Learned estimates of DFT results for real and hypothetical materials.

| compound | theory | remark | result |
|---|---|---|---|
| SiC(110) (F-43m)/cubic In2O3(110) | ML-r²SCAN+rVV10 with HSE06 band edges | - | Ev(SiC) - Ev(In2O3) 1.91 eV |
| hexagonal GaN(11-20)/tetragonal TmOI(001) | ML-r²SCAN+rVV10 with HSE06 band edges | 4f levels left out | Ev(GaN) - Ev(TmOI) 0.54 eV |
| tetragonal CuGaTe2(110)/cubic ZnGa2O4(111) | ML-r²SCAN+rVV10 with HSE06 band edges | - | Ev(CuGaTe2) - Ev(ZnGa2O4) 2.76 eV |
| cubic CsH(100)/cubic InP(110) | ML-r²SCAN+rVV10 with HSE06 band edges | - | Ev(CsH) - Ev(InP) -0.36 eV |
| tetragonal PrSF(001)/tetragonal AgGaTe2(110), coincidence cell 2 | ML-r²SCAN+rVV10 with HSE06 band edges | 4f levels left out | Ev(PrSF) - Ev(AgGaTe2) -1.95 eV |
| monoclinic ZrO2(11-1)/cubic YNiBi(110), coincidence cell 3 | ML-r²SCAN+rVV10 with HSE06 band edges | - | Ev(ZrO2) - Ev(YNiBi) -4.26 eV |
| rhombohedral CaPtF6(01-12)/TiO2(101) (I4_1/amd) | ML-r²SCAN+rVV10 with HSE06 band edges | - | Ev(CaPtF6) - Ev(TiO2) -0.52 eV |
| P-3m1 SrMg2Sb2(0001) on R-3m Ba2NF(01-12) | ML-r²SCAN+rVV10 with HSE06 band edges | - | Ev(SrMg2Sb2) - Ev(Ba2NF) 0.32 eV |